Values estimated by a neural network for real and hypothetical materials (not first-principles results):

We ran ML-HSE06 with spin–orbit coupling on InGaAs (12.5% In)/InAlAs (56.25% In), pseudomorphic on InP(001) (remark: this method failed a lab check) and found that its conduction band offset Ec(In0.5625Al0.4375As) − Ec(In0.125Ga0.875As) is 0.3 eV.

We ran ML-HSE06 with spin–orbit coupling on GaAsP (68.75% P)/InP, pseudomorphic on GaAs(001) (remark: this method failed a lab check) and found that its conduction band offset Ec(InP) − Ec(GaAs0.3125P0.6875) is -0.3 eV.

When AlSb/AlAsSb (56.25% Sb), pseudomorphic on GaSb(001) is calculated with ML-HSE06 with spin–orbit coupling (remark: this method failed a lab check), the conduction band offset Ec(AlAs0.4375Sb0.5625) − Ec(AlSb) is -0.3 eV.

We ran ML-HSE06 with spin–orbit coupling on InAsP (93.75% P)/MgSe, pseudomorphic on GaSb(001) (remark: this method failed a lab check) and found that its conduction band offset Ec(MgSe) − Ec(InAs0.0625P0.9375) is 0.9 eV.

We ran ML-HSE06 with spin–orbit coupling on InAlP (12.5% In)/InGaP (12.5% In), pseudomorphic on GaP(001) (remark: this method failed a lab check) and found that its conduction band offset Ec(In0.125Ga0.875P) − Ec(In0.125Al0.875P) is 0.5 eV.

When HgMgS (68.75% Hg)/InAlP (31.25% In), pseudomorphic on InP(110) is calculated with ML-HSE06 with spin–orbit coupling (remark: this method failed a lab check), the conduction band offset Ec(In0.3125Al0.6875P) − Ec(Hg0.6875Mg0.3125S) is 0.9 eV.

When InAs/In0.4375Al0.0625Ga0.5As, pseudomorphic on InP(001) is calculated with ML-HSE06 with spin–orbit coupling (remark: this method failed a lab check), the conduction band offset Ec(In0.4375Al0.0625Ga0.5As) − Ec(InAs) is 0.3 eV.

We ran ML-HSE06 with spin–orbit coupling on Al0.125Ga0.875As0.8125P0.1875/In0.4375Al0.5Ga0.0625P, pseudomorphic on InP(001) (remark: this method failed a lab check) and found that its conduction band offset Ec(In0.4375Al0.5Ga0.0625P) − Ec(Al0.125Ga0.875As0.8125P0.1875) is 0.2 eV.

When In0.9375Ga0.0625As/In0.1875Al0.8125As0.5625Sb0.4375 on Al0.125Ga0.875Sb(001) is calculated with ML-HSE06 with spin–orbit coupling (remark: this method failed a lab check), the conduction band offset Ec(In0.1875Al0.8125As0.5625Sb0.4375) − Ec(In0.9375Ga0.0625As) is 1.2 eV.

We ran ML-HSE06 with spin–orbit coupling on InAs/In0.0625Al0.9375P0.0625Sb0.9375, pseudomorphic on InAs0.8125Sb0.1875(001) (remark: this method failed a lab check) and found that its conduction band offset Ec(In0.0625Al0.9375P0.0625Sb0.9375) − Ec(InAs) is 1.4 eV.

When InAlAs (81.25% In)/GaSb, pseudomorphic on In0.75Al0.25As(001) is calculated with ML-HSE06 with spin–orbit coupling (remark: this method failed a lab check), the conduction band offset Ec(GaSb) − Ec(In0.8125Al0.1875As) is 0.8 eV.

When In0.3125Ga0.6875As0.75Sb0.25/AlGaSb (18.75% Al), pseudomorphic on GaP0.25Sb0.75(110) is calculated with ML-HSE06 with spin–orbit coupling (remark: this method failed a lab check), the conduction band offset Ec(Al0.1875Ga0.8125Sb) − Ec(In0.3125Ga0.6875As0.75Sb0.25) is 0.8 eV.

When Ge/In0.625Al0.3125Ga0.0625P, pseudomorphic on Si0.40625Ge0.59375(001) is calculated with ML-HSE06 with spin–orbit coupling (remark: this method failed a lab check), the conduction band offset Ec(In0.625Al0.3125Ga0.0625P) − Ec(Ge) is 0.2 eV.

We ran ML-HSE06 with spin–orbit coupling on InGaAs (56.25% In)/GaSb, pseudomorphic on In0.8125Al0.1875Sb(001) (remark: this method failed a lab check) and found that its conduction band offset Ec(GaSb) − Ec(In0.5625Ga0.4375As) is 0.7 eV.

We ran ML-HSE06 with spin–orbit coupling on InAlAs (31.25% In)/MgSSe (93.75% Se), pseudomorphic on InP(001) (remark: this method failed a lab check) and found that its conduction band offset Ec(MgS0.0625Se0.9375) − Ec(In0.3125Al0.6875As) is 0.1 eV.

We ran ML-HSE06 with spin–orbit coupling on InGaSb (56.25% In)/MgS0.125Se0.625Te0.25, pseudomorphic on MgSe0.25Te0.75(110) (remark: this method failed a lab check) and found that its conduction band offset Ec(MgS0.125Se0.625Te0.25) − Ec(In0.5625Ga0.4375Sb) is 0.5 eV.

When Al0.5Ga0.5As/CdS on GaAs(001) is calculated with ML-HSE06 with spin–orbit coupling (remark: this method failed a lab check), the conduction band offset Ec(CdS) − Ec(Al0.5Ga0.5As) is -1.1 eV.

We ran ML-HSE06 with spin–orbit coupling on ZnMgSe (81.25% Zn)/In0.1875Al0.3125Ga0.5Sb, pseudomorphic on GaSb(001) (remark: this method failed a lab check) and found that its conduction band offset Ec(In0.1875Al0.3125Ga0.5Sb) − Ec(Zn0.8125Mg0.1875Se) is 0.5 eV.

When GaAsSb (68.75% Sb)/GaAsSb (12.5% Sb), pseudomorphic on InP(001) is calculated with ML-HSE06 with spin–orbit coupling (remark: this method failed a lab check), the conduction band offset Ec(GaAs0.875Sb0.125) − Ec(GaAs0.3125Sb0.6875) is -0.4 eV.

We ran ML-HSE06 with spin–orbit coupling on GaAsSb (62.5% Sb)/GaP, pseudomorphic on GaAs(001) (remark: this method failed a lab check) and found that its conduction band offset Ec(GaP) − Ec(GaAs0.375Sb0.625) is -0.1 eV.

When InGaAs (25% In)/SiGe (31.25% Ge), pseudomorphic on GaAs(110) is calculated with ML-HSE06 with spin–orbit coupling (remark: this method failed a lab check), the conduction band offset Ec(Si0.6875Ge0.3125) − Ec(In0.25Ga0.75As) is 0.0 eV.

We ran ML-HSE06 with spin–orbit coupling on GaAs0.8125Sb0.1875/ZnSe0.875Te0.125 on GaAs(001) (remark: this method failed a lab check) and found that its conduction band offset Ec(ZnSe0.875Te0.125) − Ec(GaAs0.8125Sb0.1875) is 0.1 eV.

When MgZnO (25% Mg)/AlGaN (25% Al), pseudomorphic on Al0.1875Ga0.8125N(0001) is calculated with ML-HSE06 with spin–orbit coupling (remark: this method failed a lab check), the conduction band offset Ec(Al0.25Ga0.75N) − Ec(Mg0.25Zn0.75O) is 0.3 eV.

We ran ML-HSE06 with spin–orbit coupling on GaP/CdSe, pseudomorphic on GaAs(110) (remark: this method failed a lab check) and found that its conduction band offset Ec(CdSe) − Ec(GaP) is -0.7 eV.

When InGaAs (6.25% In)/GaAsSb (62.5% Sb), pseudomorphic on InP(110) is calculated with ML-HSE06 with spin–orbit coupling (remark: this method failed a lab check), the conduction band offset Ec(GaAs0.375Sb0.625) − Ec(In0.0625Ga0.9375As) is 0.6 eV.

When Zn0.5625Mg0.4375Se0.0625Te0.9375/MgSeTe (68.75% Te), pseudomorphic on InP(001) is calculated with ML-HSE06 with spin–orbit coupling (remark: this method failed a lab check), the conduction band offset Ec(MgSe0.3125Te0.6875) − Ec(Zn0.5625Mg0.4375Se0.0625Te0.9375) is -0.1 eV.

When In0.4375Ga0.5625Sb/In0.375Al0.625Sb on GaSb(001) is calculated with ML-HSE06 with spin–orbit coupling (remark: this method failed a lab check), the conduction band offset Ec(In0.375Al0.625Sb) − Ec(In0.4375Ga0.5625Sb) is 0.6 eV.

We ran ML-HSE06 with spin–orbit coupling on CdMgS (56.25% Cd)/Ge, pseudomorphic on GaAs(001) (remark: this method failed a lab check) and found that its conduction band offset Ec(Ge) − Ec(Cd0.5625Mg0.4375S) is 0.1 eV.

We ran ML-HSE06 with spin–orbit coupling on AlAsSb (56.25% Sb)/Al0.75Ga0.25As0.4375Sb0.5625, pseudomorphic on InAs0.375P0.625(001) (remark: this method failed a lab check) and found that its conduction band offset Ec(Al0.75Ga0.25As0.4375Sb0.5625) − Ec(AlAs0.4375Sb0.5625) is 0.1 eV.

When ZnCdSe (37.5% Zn)/In0.6875Ga0.3125As0.5P0.5, pseudomorphic on InP(001) is calculated with ML-HSE06 with spin–orbit coupling (remark: this method failed a lab check), the conduction band offset Ec(In0.6875Ga0.3125As0.5P0.5) − Ec(Zn0.375Cd0.625Se) is 0.0 eV.

When MgS/AlAsP (18.75% P), pseudomorphic on GaAs(001) is calculated with ML-HSE06 with spin–orbit coupling (remark: this method failed a lab check), the conduction band offset Ec(AlAs0.8125P0.1875) − Ec(MgS) is -0.3 eV.

When InGaP (50% In)/AlGaAs (50% Al), pseudomorphic on AlAs0.8125P0.1875(001) is calculated with ML-HSE06 with spin–orbit coupling (remark: this method failed a lab check), the conduction band offset Ec(Al0.5Ga0.5As) − Ec(In0.5Ga0.5P) is 0.2 eV.